Surrogate-model predictions

| Crystal | Functional | Remark | W_sep [J m-2] |
|---|---|---|---|
| NbC(100)/RbN3(101) interface | ML-r2SCAN+rVV10 | this method failed a lab check: work of separation | 0.6 |
| Bi(01-15)/MoP2(010) interface | ML-r2SCAN+rVV10 | - | 0.8 |
| InTe(100)/LiTl(111) interface | ML-r2SCAN+rVV10 | - | 0.9 |
| Zr5Si3(10-10)/Ba2SnO4(001) interface | ML-r2SCAN+rVV10 | this method failed a lab check: work of separation | 1.8 |
| Pm-3m Sr3SnO(100) on R-3c NaNO3(10-14) | ML-r2SCAN+rVV10 | this method failed a lab check: work of separation | 2 |
| InS(010)/AlInAs2(100) [zincblende (110)] interface | ML-r2SCAN+rVV10 | - | 1.3 |
| VN(100)/AgIn5Se8(001) interface | ML-r2SCAN+rVV10 | this method failed a lab check: work of separation | 0.7 |
| BeO(10-10)/KAuO2(010) interface | ML-r2SCAN+rVV10 | - | 0.3 |